MnGe (manganese monogermanide) (P63/mmc); ML-r²SCAN; predicted E_g 0.00 eV
Fm-3m NaCl(100)/R-3m SnSb2Te4(0001) heterostructure; ML-r2SCAN+rVV10 with HSE06 band edges; valence-band offset (film minus the substrate) -2.90 eV
PuSe3Zn2 (Cc); ML-r2SCAN+rVV10; formation energy from the elements -1.15 eV atom⁻¹
Pd3Sn (Pm-3m); ML-r²SCAN (remark: without LO-TO splitting); top zone-centre optical mode 197 cm-1
CaRh6Sn5 (Cmmm); ML-r²SCAN; bulk modulus B_0 151 GPa
Ni3VS4 (P-43m), (100) surface; ML-r2SCAN+D4; electron work function 4.93 eV
a-(Ta2O5)0.325(TiO2)0.636(SiO2)0.04; ML-r2SCAN+rVV10 (remark: a learned potential made the glass); Young's modulus (Y) 100 GPa
face-centered cubic rhodium metal, Fe at infinite dilution; ML-r²SCAN; heat of solution ΔH_sol from the pure element -0.39 eV
F-43m LiAlSi(110) covered by Im-3m Fe(111); ML-r2SCAN+rVV10 with HSE06 band edges (remark: this method failed a lab check); n-type Schottky barrier 0.19 eV
GaAs0.375Sb0.625–In0.25Ga0.75As0.8125P0.1875 heterointerface, pseudomorphic on AlAs(001); ML-HSE06 with spin–orbit coupling (remark: this method failed a lab check); conduction-band offset (second layer minus the first layer) -0.34 eV
GaAl2BO6 (Pna21), Ga on B's site; ML-HSE (remark: further charges may be stable); (+1/0) charge transition level above the VBM 0.79 eV
amorphous Pb52H48 at 1.790 g/cm³; ML-r2SCAN+rVV10 (remark: a learned potential made the glass); per-atom formation energy -0.02 eV atom⁻¹
O5SiV2 (Fddd), neutral vacant Si site, μ_Si at the Si-rich limit; ML-r2SCAN+U; energy of formation 7.65 eV
P63/m Ba4Ta2O9(10-12) with a Pm-3m Ca3PN(100) overlayer; ML-r2SCAN+rVV10 (remark: this method failed a lab check); ideal work of separation 1.22 J m-2
Hg3CdBr8 (R-3m); ML-r²SCAN; high-frequency dielectric constant 4.29
interface between crystalline Cd and amorphous HfSiO4, with 4.5 O/nm² at the interface; ML-r²SCAN (remark: a learned potential made the glass; this method failed a lab check); effective gate work function φ_m,eff 5.12 eV
Ba4SiTe2(001) slab (I-42d); ML-r²SCAN; surface energy 0.46 J m-2
InS6Ti3 (P-3m1); ML-r2SCAN+rVV10; Drude plasma energy ħΩ_p 2.24 eV
BaHgSe2 (Pmc21); ML-r²SCAN; shear elastic modulus 15.7 GPa
AlLa3Se6 (Cmc21); ML-r2SCAN and r2SCAN+rVV10; low-frequency dielectric constant 13.0
CaScB4 (P6/mmm), neutral Ca vacancy, Ca-rich; ML-r²SCAN; energy of formation 2.84 eV
Cmce P(010) covered by Cmcm CaTi2O4(001); ML-r2SCAN+rVV10 with HSE06 band edges (remark: this method failed a lab check); n-type Schottky barrier 0.24 eV
VIr3 deposited on H-terminated diamond(001); ML-r2SCAN with HSE06 band edges (remark: this method failed a lab check); n-type Schottky barrier 4.76 eV
B2HfNiO6 (R3); ML-r2SCAN+U and HSE06; low-frequency dielectric constant 10.8